Estimates, from a fitted model

For each compound: ML-estimated optical dielectric constant; ML-estimated bulk modulus [GPa]; ML-estimated volume per atom [Å³]
Al0.64In0.13Zn0.0023Ga0.2277N [P63mc] = 4.6 185 11.3
FeSe₁₂Zn₇ = 7.6 52 23
K₃Rb₂Br₅ = 2.3 14.4 38
TeCl2 = 5.0 14.9 30
CaCe2Te4 = 8 41.7 34
sulfur tetrabromide (SBr₄) = 5.0 8.6 33
YN2 = 8 160 12.1
Hf₀.₅₈Y₀.₄₂O₁.₉ = 4.1 173 12.7